According to ML-r²SCAN, the MoSi₂/InGaP₂(001) interface has an interfacial energy σ of 1.72 J/m2.
At the ML-r²SCAN level, the PdSn₃/H-terminated diamond(111) interface shows an interfacial energy σ of -0.48 J/m2.
At the ML-r²SCAN level, the SrSi/BP(001) interface shows an interfacial energy σ of 0.16 J/m2.
According to ML-r²SCAN, LaIr2 on ZnTe(001) has an interfacial energy σ of 0.06 J/m2.